formula & space group & functional & m_h* [m_0] \\
\hline
RbCe3Br8 & P2, No. 3 & ML-r2SCAN+rVV10 & 20 \\
K2PrSbS4 & Cm, No. 8 & ML-r2SCAN+rVV10 & 0.8 \\
Gd7RuI12 & R-3, No. 148 & ML-r2SCAN+rVV10 & 2.8 \\
Ti2Bi9Sb3O25 & I41/acd, No. 142 & ML-r²SCAN & 4 \\